Estimates for ideal, clean interfaces

Formula  Functional  Remark  Work of separation [J/m²]
film of Ru(10$\bar{1}$1) [P6$_{3}$/mmc] on Pd(110) [Fm$\bar{3}$m]  ML-predicted r2SCAN+rVV10  -  4.24
I4/mcm Zr2Ni(211) on P63mc CdS(10-10)  ML-predicted r2SCAN+rVV10  this method failed a lab check: work of separation  2.11
film of YSi$_{2}$(103) [I4$_{1}$/amd] on TiTc(100) [Pm$\bar{3}$m]  ML-predicted r2SCAN+rVV10  -  4.35
La(001)/α-silicon nitride-type Si$_{3}$N$_{4}$(10$\bar{1}$0)  ML-predicted r2SCAN+rVV10  this method failed its lab check  3.52
film of Co(0001) [P6$_{3}$/mmc] on LuIr$_{2}$(111) [Fd$\bar{3}$m]  ML-predicted r2SCAN+rVV10  -  3.84
P21/m ZrTe3(001) on Ibam SiS2(010)  ML-predicted r2SCAN+rVV10  this method failed a lab check: work of separation  0.2
film of Pd(110) [Fm$\bar{3}$m] on NaF(100) [Fm$\bar{3}$m]  ML-predicted r2SCAN+rVV10  this method failed a lab check: work of separation  0.47
film of Ta$_{2}$Si(112) [I4/mcm] on InAs(111)A [F$\bar{4}$3m]  ML-predicted r2SCAN+rVV10  this method failed a lab check: work of separation  2.55
film of CoGa$_{3}$(001) [P4$_{2}$/mnm] on TaRuSb(100) [F$\bar{4}$3m]  ML-predicted r2SCAN+rVV10  this method failed a lab check: work of separation  2.96
film of CoSi(111) [P2$_{1}$3] on OsAl$_{2}$(001) [I4/mmm]  ML-predicted r2SCAN+rVV10  this method failed a lab check: work of separation  4.01
film of Ge(110) [Fd$\bar{3}$m] on KNO$_{3}$(11$\bar{2}$0) [R3m]  ML-predicted r2SCAN+rVV10  -  0.3
film of Co$_{2}$Si(101) [Pnma] on Y$_{2}$Si$_{2}$O$_{7}$(010) [C2/m]  ML-predicted r2SCAN+rVV10  this method failed a lab check: work of separation  1.78
Fd-3m ZnCr2O4(100) on P63mc InN(11-20)  ML-predicted r2SCAN+rVV10  -  2.28
film of Mo(111) [Im$\bar{3}$m] on GaAs(111)B [F$\bar{4}$3m]  ML-predicted r2SCAN+rVV10  this method failed a lab check: work of separation  3.26
film of CuAu$_{3}$(111) [Pm$\bar{3}$m] on VTc(111) [Pm$\bar{3}$m]  ML-predicted r2SCAN+rVV10  -  3.61
film of Ni$_{2}$Si(001) [Pnma] on MgTiO$_{3}$(10$\bar{1}$4) [R$\bar{3}$]  ML-predicted r2SCAN+rVV10  this method failed a lab check: work of separation  1.44
R32 Ni3S2(10-11) on Pbcn FeAl3Si2(001)  ML-predicted r2SCAN+rVV10  -  2.12
film of W(100) [Im$\bar{3}$m] on Ti$_{8}$C$_{5}$(0001) [R$\bar{3}$m]  ML-predicted r2SCAN+rVV10  -  5.51
film of Fe(100) [Im$\bar{3}$m] on Mg$_{2}$V$_{2}$O$_{7}$(001) [P$\bar{1}$]  ML-predicted r2SCAN+rVV10  this method failed a lab check: work of separation  1.44
Zr(0001) on N-ended Ti3AlN(111) (antiperovskite structure)  ML-predicted r2SCAN+rVV10  this method has passed no lab check, and failed one on pairs that react  4.08
film of Mo$_{3}$Si(100) [Pm$\bar{3}$n] on OsAl$_{2}$(001) [I4/mmm]  ML-predicted r2SCAN+rVV10  this method failed a lab check: work of separation  3.55
film of Ag$_{2}$F(01$\bar{1}$1) [P$\bar{3}$m1] on GeO$_{2}$(110) [P4$_{2}$/mnm]  ML-predicted r2SCAN+rVV10  this method failed a lab check: work of separation  1.78
Ru(0001)/rutile-type SiO$_{2}$(110)  ML-predicted r2SCAN+rVV10  this method failed a lab check: a work of adhesion's change between two substrates  1.18
AgMg(110)/Ti$_{2}$N(101)  ML-predicted r2SCAN+rVV10  this method has passed no lab check, and failed one on pairs that react  2.21
Fm-3m Pt(110) on Fd-3m Ge(111)  ML-predicted r2SCAN+rVV10  this method failed a lab check: work of separation  3.27
film of Ru$_{2}$Si(010) [Pnma] on Sc$_{4}$C$_{3}$(100) [I$\bar{4}$3d]  ML-predicted r2SCAN+rVV10  this method failed a lab check: work of separation  3.24
film of PdGa(100) [P2$_{1}$3] on Lu$_{2}$Si$_{2}$O$_{7}$(010) [C2/m]  ML-predicted r2SCAN+rVV10  this method failed a lab check: work of separation  1
film of NbPd$_{3}$(001) [I4/mmm] on Co$_{2}$MnGa(100) [Fm$\bar{3}$m]  ML-predicted r2SCAN+rVV10  -  5.62
Fm-3m Al(110) on Pna21 CdP2(100)  ML-predicted r2SCAN+rVV10  this method failed a lab check: work of separation  0.9
film of LuMg(100) [Pm$\bar{3}$m] on PrHg(110) [Pm$\bar{3}$m]  ML-predicted r2SCAN+rVV10  -  1.97
film of HfO$_{2}$(010) [Pbca] on BeS(110) [F$\bar{4}$3m]  ML-predicted r2SCAN+rVV10  -  0.79
film of VN(100) [Fm$\bar{3}$m] on CuRhO$_{2}$(01$\bar{1}$2) [R$\bar{3}$m]  ML-predicted r2SCAN+rVV10  this method failed a lab check: work of separation  1.72